amorphous W70As15Ge15 oxide by ML-r2SCAN+rVV10 (remark: a learned potential made the glass) → Young's modulus 38.4 GPa
CaSc2Se4 (Pnma), at 300 K by ML-r2SCAN+rVV10 → isotopically pure lattice thermal conductivity 2.71 W/(m K)
amorphous Ge53As25Se22 by ML-r²SCAN (remark: a learned potential made the glass) → static dielectric constant 21.3
amorphous As53Si11S36 by an ML model of a learned potential → density 3.20 g/cm³
amorphous Al62Ge38 oxynitride with 20% N by ML-r²SCAN (remark: a learned potential made the glass) → formation energy -2.34 eV/atom
junction between gallium antimonide and Cd0.9375Hg0.0625Se grown on InP(001) by ML-HSE06+SOC (remark: this method failed a lab check) → electron barrier from the first layer into the second -0.97 eV
Li2Mg2Ge5O13 (Cmme), at 300 K by ML-r²SCAN → isotopically pure lattice thermal conductivity 3.8 W/(m K)
La4YTlGe2Se12 (P2_13) by ML-r2SCAN+rVV10 → mean electron mass 2.55 electron masses
LaAl5Si2 (Immm), (103) surface by an ML model of the study of adsorption in HSE06+D4 (starting from r2SCAN's structures) → adsorption energy of CO by HSE06+D4 -0.85 eV
CsAlTe3 (P2_1/c) by ML-r²SCAN → mean lattice thermal conductivity with one isotope of each element at 300 K by the Boltzmann equation in r2SCAN 0.310 W/(m K)
P-6m2 NbN(10-12) on Pnma LaScO3(100) by ML-r2SCAN+rVV10 (remark: this method failed a lab check) → work of separation 2.50 J/m²
V2MoS6 (R-3m) by ML-r2SCAN+rVV10 → energy of formation -0.94 eV per atom
hexagonal tantalum diboride (10-11) contact to orthorhombic antimony selenide (100) by ML-r2SCAN+rVV10 with HSE06 band edges (remark: this method failed a lab check) → electron barrier 0.34 eV
Ti2WIn (001) (P4/mmm) by ML-r²SCAN → surface energy 1.58 J/m²
amorphous As53Ge14Se33 by ML-r2SCAN+D3 (remark: a learned potential made the glass) → formation energy 0.01 eV/atom
CuTi2S4 (Pm), neutral Cu monovacancy (VCu), Cu-rich by ML-r²SCAN → defect formation energy 0.34 eV
NbNi3 on GaSb(001) by ML-r²SCAN → interface energy 0.79 J/m²
ZnCoTi(PO4)3 (R3c) by ML-r2SCAN+U → bulk modulus 151 GPa
sodium(110) deposited on scandium phosphate (100) (zircon structure) by ML-r2SCAN+rVV10 with HSE06 band edges → electron barrier 1.06 eV
Cu (copper) (Fm-3m), dilute Cr dopant by ML-r²SCAN → heat of solution from its element 0.62 eV
LiTlZn2O4 (P321) by ML-r2SCAN+rVV10 → shear modulus 34.9 GPa
BaSr2Ir (Cmcm) by ML-r²SCAN → mean linear thermal expansion at 300 K 16.2 ppm/K
amorphous Si-B-O-N (cation ratio Si:B = 89:11, N/(N+O) = 0.05) by ML-r2SCAN+rVV10 (remark: a learned potential made the glass) → density 2.21 g/cm³
amorphous TiZrBaOx (Ti:Zr:Ba = 48:30:22) by ML-r2SCAN with HSE06's shift (remark: a learned potential made the glass; this method failed a lab check) → estimated Tauc gap 4.46 eV